Neural-network predictions

We ran ML-r²SCAN+rVV10 on hexagonal strontium chloride SrCl₂ (P6̄2m) (at T = 300 K) and found that its isotopically pure lattice thermal conductivity is 1.00 W/(m K). We ran ML-r2SCAN on orthorhombic intermetallic VCoGa (Cmcm) and found that its shear modulus is 90 GPa. When monoclinic Ag₂GeS₃ (Cc) is calculated with ML-HSE06, the predicted band gap is 1.65 eV. We ran ML-r2SCAN on Pb₃Nb deposited on amorphous HfO₂ (remark: a learned potential made the glass) and found that its unrelaxed work of separation is 0.30 J/m². When Fm3̄m ZrO₂(110) deposited on I4̄ ZnGa₂Te₄(100) is calculated with ML-r²SCAN+rVV10 with HSE06 band edges, the valence offset (film less substrate) is -0.97 eV. We ran ML-HSE06 on Ba2(CN2)Cl2 (R3) and found that its predicted band gap is 5.31 eV. We ran ML-r2SCAN on amorphous Si67Th33 oxynitride with 40% N (remark: a learned potential made the glass) and found that its predicted gap with tail states is 3.13 eV. We ran ML-r²SCANh on Ba5Ta4O15 (P-3m1) and found that its formation energy is -3.34 eV/atom.